Source of all values: a machine-learned model estimating the named method's output, not calculations or measurements. Some random noise has been added.

Note on the nearest-neighbour configuration of an extra Co atom between lattice sites and an extra H atom between lattice sites in GaN: pair binding energy (neutral charge states, negative if unbound) with estimated HSE06 is 1.72 eV.
Turning to substitutional In on the Zr site and a single C interstitial side by side in ZrO2, the estimated HSE06 neutral-pair binding energy (positive when the pair is more stable than its separate neutral parts) amounts to 2.04 eV.
With exchange and correlation described by estimated HSE06, the complex binding energy (sum of the two neutral formation energies minus that of the neutral pair) for GaSb with C occupying one Sb site sitting right next to O at a site normally held by Sb is 1.1 eV.
The estimated HSE06 value of the binding energy (drop in energy from two distant neutral defects to one neutral pair) for a complex of the Li_i defect and an extra Al atom between lattice sites at nearest-neighbour separation in SnO (P4/nmm) is 0.5 eV.
At the estimated HSE06 level, the defect-pair binding energy (all species neutral, positive for attraction) for P occupying one O site paired with a single Au atom replacing Sn at nearest-neighbour distance in litharge-type SnO is about 1.1 eV.
In the case of the nearest-neighbour configuration of the Mg-on-Sn substitution and the S_i defect in rutile SnO2, the neutral complex binding energy from estimated HSE06 is about 3.9 eV.
We report the estimated HSE06 pair binding strength (energy by which the neutral pair lies below its separate neutral constituents) for rhombohedral LaAlO3 with the O_i defect sitting right next to an extra H atom between lattice sites as 3.5 eV.
Note that the estimated HSE06 pair binding energy for the nearest-neighbour pair of substitutional Bi on the O site and substitutional P on the Mg site in MgO (remark: all defects neutral) is about 6.00 eV.
With exchange and correlation described by estimated HSE06, the pair stabilization energy (energy saved by combining two neutral defects into a neutral complex) for the nearest-neighbour pair of a single vanadium interstitial and a single Y atom replacing In in zinc-blende InP is about 0.9 eV.
In the case of a single Re atom replacing Hf as a nearest neighbour of a vacancy on the Hf sublattice in HfSiO4, the association energy (energy released on pairing, with all species neutral) from estimated HSE06 is 4.0 eV.
Turning to an extra Nb atom between lattice sites and an extra Ni atom between lattice sites in adjacent positions in the AlAs (F-43m) lattice, the estimated HSE06 association energy (energy released on pairing, with all species neutral) amounts to about 0.97 eV.
Our estimated HSE06 estimate of the neutral-pair binding energy for a complex of the C_i defect and a single Cu interstitial at nearest-neighbour separation in bixbyite In2O3 is 0.5 eV.
Estimated HSE06 | Li on the Hf sublattice as a nearest neighbour of the Mn_Hf substitutional defect in monoclinic HfO2 (remark: all defects neutral) | binding energy | 0.9 eV
Density functional theory with estimated HSE06 puts the pair stabilization energy (energy saved by combining two neutral defects into a neutral complex) for the nearest-neighbour pair of the Au_i defect and a single Ru atom replacing Sc in Sc2O3 at 0.7 eV.
